# Neural-network predictions for known or invented materials

When a dilute Cu solute in bcc elemental tantalum is calculated with ML-r²SCAN, the heat of solution ΔH_sol from the pure element is 0.69 eV. We ran ML-HSE06 + SOC on orthorhombic Cd3Ag6Sn3Se2S6O4 (Fmm2, No. 42) and found that its effective mass of electrons is 0.172 m_e. When triclinic Lu12In5Cu2Bi5O36 (P1, No. 1) is calculated with ML-r2SCAN+rVV10, the modulus of rigidity (G) is 59 GPa. When non-crystalline (SnO2)0.682(Ga2O3)0.136(ZrO2)0.182 is calculated with ML-r2SCAN+rVV10 (remark: a learned potential made the glass), the mass density (ρ) is 6.14 g/cm³. We ran ML-r2SCAN+U on triclinic SrCo2SnGeO8 (P-1, No. 2) and found that its estimated band gap is 2.22 eV. We ran an ML model of the study of adsorption in HSE06+D4 (starting from r2SCAN+rVV10's structures) on the (010) surface plane of orthorhombic In3Ni7Te3Se6 (Cmmm, No. 65) and found that its O adsorption energy (HSE06+D4) is 2.04 eV. When α-Ti3SiC2(10-12) deposited on B1 MgO(100) is calculated with ML-r2SCAN+rVV10 (remark: this method failed a lab check), the work of separation is 1.05 J/m2. When monoclinic BaYMnTe4 (P21/m, No. 11) is calculated with ML-r2SCAN+rVV10, the estimated band gap is 0.00 eV. We ran ML-r²SCAN on a-Hf86Co12Cu2 (remark: a learned potential made the glass) and found that its energy of formation from the elements is 0.03 eV/atom. We ran ML-r²SCAN on triclinic BaMgTi12In3Rh10 (P-1, No. 2) and found that its average linear thermal expansion coefficient at 300 K is 9.9 ppm/K. We ran ML-r²SCAN on orthorhombic Ba2Au3Si (Pmm2, No. 25) and found that its ħω_p is 3.37 eV. We ran ML-r²SCAN on NbO3 (I212121) and found that its mh is 3.7 m_e. When the β-(AlxIn1−x)2O3 (x = 0.75)/β-Sc2O3 heterojunction on β-Al0.25In0.25Ga1.5O3(010) is calculated with an ML model of a dielectric-dependent hybrid + SOC (remark: this method failed a lab check), the conduction-band edge of the second layer above that of the first layer is 0.52 eV. We ran ML-r2SCAN with HSE06 band edges on Hf vacancy in CdZnHfS4 (Imma) (in the growth that favours it most) (remark: further charges may be stable) and found that its defect formation energy at mid-gap is 3.01 eV. When hexagonal Tb2MoRu3 (P63/mmc, No. 194) is calculated with ML-r²SCAN (remark: 4f levels left out), the estimated band gap is 0.00 eV. When tetragonal Zr2CuBi3 (P-421m, No. 113) is calculated with ML-PBEsol + SOC, the resistivity ρ at 300 K is 40.6 micro-ohm cm. We ran ML-r²SCAN on orthorhombic Nb5Zn3Pd6Pt4 (Pmma, No. 51) and found that its ħω_p is 3.05 eV. When orthorhombic SrAuIn3 (Cmcm, No. 63) is calculated with ML-r²SCAN, the ħω_p is 4.99 eV. When triclinic C36H24N6O8Se4Zn2 (P-1, No. 2) is calculated with ML-r2SCAN+rVV10, the mh is 9.2 m_e. We ran ML-r2SCAN+U on tetragonal ZnNi2F6 (P42/mnm, No. 136) (at 300 K) and found that its lattice contribution to thermal conductivity in the isotopically pure limit is 10.8 W/m-K. When trigonal Tl2O3 (dithallium trioxide) (P31c, No. 159) is calculated with ML-r2SCAN+rVV10, the estimated band gap is 0.00 eV. When trigonal Li3YGa2O6 (P-31m, No. 162) is calculated with ML-r2SCAN+rVV10, the mh is 2.38 m_e. When the (100) surface of Hf3Zr3Sn4Sb4Pd8 (I-42m) (from the bulk band edges) is calculated with ML-HSE, the ionisation energy is 4.44 eV. When the AlSb/In0.5Ga0.5As0.5Sb0.5 heterojunction on InAs0.6875Sb0.3125(001) is calculated with ML-HSE06 + SOC (remark: this method failed a lab check), the conduction-band edge of the second layer above that of the first layer is -1.09 eV. We ran ML-r²SCAN on tetragonal Ca2TiSnO6 (P4/mmm, No. 123) and found that its mh is 1.58 m_e. When substitutional indium on the germanium site in monoclinic PdGeS3 (C2/m, No. 12) is calculated with ML-DD-RSH-CAM (remark: further charges may be stable), the E(+/0) - E_VBM is 0.39 eV. We ran an ML model of a dielectric-dependent hybrid + SOC on the β-(InxGa1−x)2O3 (x = 0.125)/β-AlxIn1−xGaO3 (x = 0.5) heterojunction on β-Al0.75Ga1.25O3(−201) (remark: this method failed a lab check) and found that its conduction-band edge of the second layer above that of the first layer is 0.11 eV. When orthorhombic K3NaBr4 (Cmmm, No. 65) is calculated with ML-HSE, the estimated band gap is 5.57 eV. When triclinic C14H13Cl2SbTe4 (P-1, No. 2) is calculated with ML-HSE, the estimated band gap is 1.63 eV. We ran ML-HSE06 + SOC on In0.4375Al0.375Ga0.1875As/AlAs on InP(001) (remark: this method failed a lab check) and found that its valence-band edge of the first layer above that of the second layer is 0.20 eV. When tetragonal BaYBiPtO5 (P4/mbm, No. 127) is calculated with ML-r²SCAN, the estimated band gap is 1.25 eV. When cubic Ge3ZrO8 (I-43m, No. 217) is calculated with ML-HSE, the ε∞ is 2.70.